an ML model of a learned potential gives amorphous 40.8Y2O3-38.5SiO2-13.1Al2O3-7.7TiO2 (mol%) a density of 4.12 g cm⁻³.

ML-r2SCAN+rVV10 predicts that amorphous N57Ba20La15Al8 oxide (remark: a learned potential made the glass) has an E-modulus of 40.7 GPa.

ML-r2SCAN+rVV10 predicts that orthorhombic YAsS3 (001) (Pnma) has an IP of 6.08 eV.

ML-r2SCAN predicts that the point defect v(N)^{×} in monoclinic GaZnVMgN4 (Cm) (nitrogen-rich environment) has an E_form of 2.91 eV.

ML-r2SCAN+rVV10 gives the S_Se + Se_S antisite pair in triclinic Fe4Lu2Se3S5 (P-1) (charge: 0) a total energy change on exchanging the positions of two nearby atoms of 0.08 eV.

ML-r2SCAN+rVV10 predicts that monolayer GaS on TaN(100) has a work of separation without relaxation of 2.09 J m-2.

ML-r2SCAN+rVV10 predicts that tetragonal HgCs2At2Cl2 (I4/mmm) has an effective mass of holes of 1.14 m_0.

ML-r2SCAN+rVV10 predicts that orthorhombic Tm2TeS2 (Immm) has a conduction-band effective mass of 0.47 m_0.

an ML model of a dielectric-dependent hybrid + spin-orbit coupling gives PbZr0.25Ge0.75O3/AgNbO3, (001) orientation, at the in-plane lattice constant of K0.5Na0.5NbO3 (remark: this method failed a lab check) a valence band offset of PbZr0.25Ge0.75O3 with respect to AgNbO3 of -0.06 eV.

ML-r2SCAN with HSE06 band edges predicts that the point defect N(O) in orthorhombic TiLa2O5 (Pnma) (under the most favorable growth conditions for the defect) (remark: further charges may be stable) has a formation energy ΔEf with the Fermi level at the center of the bandgap of 1.22 eV.

ML-r2SCAN predicts that amorphous Ge30P9As61 (remark: a learned potential made the glass) has a static k value of 18.3.

ML-r2SCAN+rVV10 with HSE06 band edges predicts that an AlP(110)/BaMoO4(101) heterostructure has a valence band offset of AlP with respect to BaMoO4 of 3.02 eV.

ML-HSE06 predicts that tetragonal AlCd4PTe4 (101) (P-421m) (from the bulk band edges) has an IP of 5.69 eV.

ML-r2SCAN+rVV10 with HSE06 band edges gives the Cu(111)/α-cristobalite-structured SiO2(111) interface a barrier height ΦBn of 4.81 eV.

ML-r2SCAN gives trigonal AlOs3Ti2 (P-3m1) an enthalpy of formation of -0.69 eV per atom.

ML-HSE06 + spin-orbit coupling predicts that CdSTe (Te fraction 0.375)/Al0.9375Ga0.0625As0.5625Sb0.4375, (001) orientation, at the in-plane lattice constant of GaSb (remark: this method failed a lab check) has a conduction band offset of Al0.9375Ga0.0625As0.5625Sb0.4375 with respect to CdS0.625Te0.375 of 0.72 eV.

ML-r2SCAN+rVV10 gives tetragonal Sr3SbSe4 (I4/mmm) (remark: without LO-TO splitting) a highest Γ-point phonon frequency of 176 cm^-1.

ML-r2SCAN gives the point defect V(Ni)^{×} in cubic Ni4ZrGe (F-43m) (nickel-rich environment) an E_form of 0.89 eV.

ML-HSE06 + spin-orbit coupling gives InGaAs (In fraction 0.125)/Al0.375Ga0.625As0.625Sb0.375, (110) orientation, at the in-plane lattice constant of In0.5Al0.5As0.3125P0.6875 (remark: this method failed a lab check) a valence band offset of In0.125Ga0.875As with respect to Al0.375Ga0.625As0.625Sb0.375 of -0.27 eV.

ML-r2SCAN gives monoclinic ReTa7La4K4O28 (11-1) (Cm) a surface energy σ of 1.00 J m-2.

ML-r2SCAN predicts that rhombohedral Y2B3Bi (R-3m) has a modulus of rigidity (G) of 56 GPa.

an ML model of a dielectric-dependent hybrid + spin-orbit coupling predicts that Y0.5Bi0.5Al0.75Sc0.25O3/KNbO3, (001) orientation, at the in-plane lattice constant of K0.5Ag0.5NbO3 (remark: this method failed a lab check) has a valence band offset of Y0.5Bi0.5Al0.75Sc0.25O3 with respect to KNbO3 of 0.69 eV.

ML-r2SCAN predicts that Mn8AlGaIr2 (Pmn21) has an ωp of 2.08 eV.

ML-HSE06 gives the point defect N(O) in cubic TaCoSr2O6 (Fm-3m) (remark: further charges may be stable) a (0/+) defect level above the top of the valence band of 1.48 eV.

ML-r2SCAN+D3 gives amorphous As22Sb27S41Se10 (remark: a learned potential made the glass) a predicted electronic band gap ignoring tail states of 1.67 eV.

ML-r2SCAN+U gives CrMoO4Cl (C2/m) a predicted bandgap energy of 2.56 eV.

ML-HSE06 + spin-orbit coupling predicts that GaAs/GaAsSb (Sb fraction 0.1875), (001) orientation, at the in-plane lattice constant of InAs (remark: this method failed a lab check) has a conduction band offset of GaAs0.8125Sb0.1875 with respect to GaAs of 0.05 eV.

ML-HSE06 gives BaTiF6 (R-3m) a predicted bandgap energy of 6.62 eV.

ML-r2SCAN+rVV10 gives R-3m Bi2Te3(0001) on Pm-3m ZrRu(111) (remark: this method failed a lab check) a work of separation W_sep of 2.45 J m-2.

ML-HSE06 predicts that monoclinic LaCd3Mo2N4F5 (Cm) has a predicted bandgap energy of 1.08 eV.

ML-HSE06 + spin-orbit coupling gives InGaAs (In fraction 0.5)/In0.625Al0.25Ga0.125P, (001) orientation, at the in-plane lattice constant of AlAs0.5625P0.4375 (remark: this method failed a lab check) a conduction band offset of In0.625Al0.25Ga0.125P with respect to In0.5Ga0.5As of 0.52 eV.

ML-r2SCAN+rVV10 with HSE06 band edges gives a LaGaO3(110)/GaAs(100) heterostructure, lattice match 2 a valence band offset of LaGaO3 with respect to GaAs of -3.59 eV.